Properties predicted by machine learning for real and hypothetical materials (not first-principles results):

Sr3Ag2As3 (space group Cmcm, No. 63); ML-r2SCAN+rVV10; SOC-corrected formation energy -0.9 eV atom⁻¹
Cd4SnSe6 (space group Cc, No. 9); ML-r2SCAN; SOC-corrected formation energy -0.6 eV atom⁻¹
Ba4ClBi4 (space group C2/m, No. 12); ML-r2SCAN+rVV10; SOC-corrected formation energy -1.4 eV atom⁻¹
ScAu2Th (space group I4/mmm); ML-r2SCAN; SOC-corrected formation energy -0.8 eV atom⁻¹
La3NiPd (space group P2_1/m, No. 11); ML-r2SCAN; SOC-corrected formation energy -0.4 eV atom⁻¹
FrICl6 (space group R-3, No. 148); ML-r2SCAN; SOC-corrected formation energy -0.9 eV atom⁻¹
SrNiAu (space group C2/m); ML-r2SCAN; SOC-corrected formation energy -0.4 eV atom⁻¹
Ca2Pt3Y9 (space group Pa-3, No. 205); ML-r2SCAN; SOC-corrected formation energy -0.6 eV atom⁻¹